Machine-learning estimates, not calculations

crystal, space group, system, functional, remark, result
diamond cubic Si, -, Mn_i-N_i complex, ML-HSE06, -, binding energy (positive if they attract) (Mn_i(+1) + N_i(0) → Mn_i–N_i(+1)) 2.12 eV
beta-Ga2O3, -, first-neighbour pair formed by one Na atom in place of a host Ga atom and a single Cr interstitial, estimated HSE06, shallow levels aren't counted, +3/+2 transition level relative to the CBM (downward) 3.9 eV
alpha-Al2O3, R-3c, complex of Mg on the Al sublattice and P substituting for Al at nearest-neighbour separation, estimated HSE06, shallow levels aren't counted, energy of the +2/+1 transition above the valence band top 0.02 eV
monoclinic HfO2, P21/c, Zr_Hf substitutional defect paired with one Nb atom in place of a host Hf atom at nearest-neighbour distance, estimated HSE06, -, energy gain upon Nb_Hf(-1) + Zr_Hf(0) → Nb_Hf–Zr_Hf(-1) 0.02 eV
alpha-quartz SiO2, P3221, complex of C in place of one Si atom and substitutional Se on the O sublattice, estimated HSE06, shallow levels aren't counted, +2/+1 thermodynamic level (from VBM) 1.31 eV
monoclinic ZrO2, -, O_Zr-P_O complex, estimated HSE06, -, binding energy of the pair in charge state -4 1.42 eV
beta-SiC, -, Au on C's site next to Mg on Si's site, estimated HSE06, shallow levels aren't counted, -1/-2 charge-state transition energy above the VBM 1.98 eV
C, -, "interstitial Hf atoms carrying total charge +4, diamond-cubic", ML-predicted r2SCAN, -, migration barrier 2.93 eV